Surrogate-model predictions

Task: estimate the estimated HSE06 result for a defect pair of interstitial nickel and interstitial potassium in 4H-SiC.
Answer: pair binding energy (positive if bound) for neutral defects 1 eV